Machine-learning estimates, not calculations

ML-HSE06 gives interstitial cobalt beside molybdenum replacing an indium atom in bixbyite In2O3 (remark: shallow levels aren't counted) a thermodynamic +3/+2 level above the valence band of 1.81 eV.

ML-HSE06 predicts that Ga on B's site next to O on N's site in h-BN in P63/mmc has a complex binding energy, Ga_B(0) + O_N(0) → Ga_B–O_N(0) of 2.52 eV.

ML-HSE06 predicts that P on Si's site next to interstitial Si in c-Si has a defect-pair binding energy for P_Si(+1) + Si_i(+2) → P_Si–Si_i(+3) of -0.72 eV.

ML-HSE06 predicts that the Sn_Al-Zn_Al complex in θ-Al2O3 has a binding energy (Fermi level at mid-gap) of 0.61 eV.

ML-predicted HSE06 gives a nearest-neighbor pair of a Na atom at an interstitial site and substitutional Se on the O sublattice in monoclinic HfO2 (remark: shallow levels aren't counted) a position of the +7/+5 level above the VBM of 0.53 eV.

ML-HSE06 predicts that Si on Ga's site next to interstitial Be in zinc-blende GaP in F-43m has a binding energy (attraction positive) for Si_Ga(+1) + Be_i(0) → Si_Ga–Be_i(+1) of 0.37 eV.

surrogate HSE06 predicts that Be on Ga's site next to interstitial Co in α-GaN has a binding energy associated with Be_Ga(-1) + Co_i(+2) → Be_Ga–Co_i(+1) of 1.86 eV.

surrogate HSE06 predicts that a Nb atom occupying a Zn site next to a Cl_i interstitial in wurtzite ZnO has a fixed-charge binding energy for Nb_Zn(+2) + Cl_i(+1) → Nb_Zn–Cl_i(+3) of -0.83 eV.

ML-HSE06 gives a nearest-neighbor pair of calcium replacing a gallium atom and a silver atom occupying a gallium site in β-Ga2O3 in C2/m (remark: shallow levels aren't counted) a 0/-1 ionization level above the VBM of 1.08 eV.

ML-predicted HSE06 gives a complex of Ag occupying one Cd site and Te occupying one Cd site at nearest-neighbour separation in zinc-blende CdTe a binding energy of the 0 complex of 0.09 eV.

estimated r2SCAN gives P_O–V_O pair in the +3 charge state in SiO2 (α-quartz) a migration barrier of 3.43 eV.

ML-predicted HSE06 predicts that Al on Si's site next to interstitial vanadium (V, which isn't a vacancy) in 4H-SiC in P63mc has a binding energy E_b for (Al_Si–vanadium_i)⁻ formed from Al_Si⁻ + vanadium_i⁰ (positive if bound) of 0.33 eV.

estimated HSE06 gives the Cu_Si-Li_Zr complex in zircon, ZrSiO4 (remark: shallow levels aren't counted) a transition level above valence band (-3/-4) of 2.43 eV.

ML-HSE06 predicts that Na on Al's site next to interstitial H in wurtzite AlN has a stabilization energy of the pair in Na_Al(-2) + H_i(-1) → Na_Al–H_i(-3) of -0.74 eV.

ML-r2SCAN gives vacancy-assisted Mg on Si sites (with V_Si) in NiSi2 in Fm-3m (fluorite-type) a hopping barrier for long-range diffusion of 1.99 eV.

estimated HSE06 gives Al on La's site next to interstitial Cl in hexagonal La2O3 in P-3m1 (remark: shallow levels aren't counted) a transition level above valence band (0/-1) of 2.68 eV.

surrogate HSE06 gives Na_Y + V_Y complex, q = -5 in Y2O3 in Ia-3 (bixbyite) a migration enthalpy of 2.3 eV.

ML-predicted HSE06 gives Ti on the Hf sublattice paired with Sc occupying one Zr site at nearest-neighbour distance in HfZrO4 in Pc (an ordered alloy) (remark: shallow levels aren't counted) a location of ε(+1/0) above the valence band edge of 0.61 eV.

surrogate HSE06 predicts that a complex of the Mo-on-Si substitution and Fe occupying one Si site at nearest-neighbour separation in HfSiO4 in I41/amd has a complex binding energy with E_F at the valence band's top of -1.2 eV.

ML-estimated HSE06 gives the B_Ga-F_As pair in zinc-blende GaAs in F-43m (remark: shallow levels aren't counted) a (+2/0) level measured from the valence band maximum of 0.69 eV.

ML-HSE06 gives substitutional Al on the Zr site in the first coordination shell of an interstitial Cu atom in monoclinic ZrO2 (remark: shallow levels aren't counted) a ε(0/-2) referenced to the valence band edge of 4.89 eV.

surrogate HSE06 gives a nearest-neighbor pair of interstitial Na and C on the O site in tetragonal rutile SnO2 (remark: shallow levels aren't counted) a +7/+5 ionization level above the VBM of 0.88 eV.

ML-r²SCAN predicts that interstitial vanadium diffusion in titanium dioxide in I4₁/amd (anatase, q = +2) has a migration barrier of 1.06 eV.

ML-predicted HSE06 predicts that a complex of substitutional sulfur on the oxygen sublattice and a vacancy on the magnesium site in MgO in Fm-3m (remark: shallow levels aren't counted) has a +4/+2 ionization level above the VBM of 0.61 eV.

ML-predicted HSE06 predicts that antimony replacing a carbon atom paired with silicon in place of one carbon atom in diamond has a binding energy for all-neutral constituents of -2.56 eV.

estimated HSE06 predicts that the 1NN complex of one B atom in place of a host Mo atom with Cu at an interstitial site in 2H-MoS2 in P63/mmc has a binding energy with pair and constituents neutral of 2.09 eV.

ML-HSE06 gives Mg on the Ge sublattice in the first coordination shell of interstitial O in Ge-I a E_B (neutral) of 0.51 eV.

estimated HSE06 gives substitutional P on the N site with the C interstitial as its nearest neighbour in Si2N2O in Cmc21 (remark: shallow levels aren't counted) a transition level above valence band (0/-1) of 4.45 eV.

surrogate HSE06 gives a Cl_O substitution next to substitutional Se on the O sublattice in rhombohedral LaAlO3 in R-3c (remark: shallow levels aren't counted) a transition level for +3/+1 relative to the VBM of 1.27 eV.

estimated HSE06 predicts that C replacing a F atom next to Si in place of one Ca atom in cubic CaF2 has a stabilization energy of the pair in C_F(+1) + Si_Ca(+2) → C_F–Si_Ca(+3) of 1.94 eV.